# Predictions of a model fitted to DFT for real and hypothetical materials

With ML-r2SCAN+rVV10, we obtain for Li2MoS4 (space group P43212) an effective mass of holes of 2.03 m0.
Calculations on tetragonal Hf$_{2}$IrAu (space group P4/mmm, tetragonal) with ML-r2SCAN, quasi-harmonic to first order yield a mean linear thermal expansion coefficient at 300 K from r2SCAN of 9.6 ppm/°C.
Calculations on Ca(OH)I (space group Pnma) with ML-r2SCAN meta-GGA yield an effective mass of electrons of 0.41 m0.
With ML-HSE06 hybrid DFT, we obtain for Co on Ho's site in Ho2Ge2O7 (space group Fd-3m) (remark: further charges may be stable; 4f levels left out) an acceptor level (-1/0) above E$_{v}$ of 1.74 eV.
With ML-r2SCAN+U, we obtain for monoclinic Ca$_{2}$VGaO$_{6}$ (space group C2/m, monoclinic) an effective mass of holes of 2.17 m0.
With ML-RPBE, we obtain for an orthorhombic MgZr$_{2}$Zn$_{3}$Cu$_{2}$(110) slab (space group Imm2, orthorhombic) a H adsorption energy (RPBE) of -0.68 eV.
Calculations on trigonal PbMnIO$_{6}$ (space group P312, trigonal) with ML-r2SCAN meta-GGA yield an effective mass of electrons of 2.01 m0.
With ML-r2SCAN meta-GGA, we obtain for hexagonal ordered Ba$_{0.5}$Ca$_{0.5}$As (space group P-6m2, hexagonal) an effective mass of holes of 0.67 m0.
With ML-r2SCAN meta-GGA, we obtain for a monoclinic Sm$_{2}$RhGe$_{2}$(001) slab (space group C2/m, monoclinic) an E$_{surf}$ of 1.06 J/m².
Calculations on Se on In's site in Au2InBSe4 (space group I-4) with ML-HSE06 hybrid DFT (remark: further charges may be stable) yield a donor level (0/+1) above E$_{v}$ of 0.27 eV.
Calculations on Pb2Ta2O7 (space group Cmmm) with ML-r2SCAN+rVV10 yield an effective mass of electrons of 0.61 m0.
Calculations on amorphous As23Ge14Se63 with ML-HSE06 hybrid DFT (remark: a learned potential made the glass) yield an estimated gap without tail states of 2.33 eV.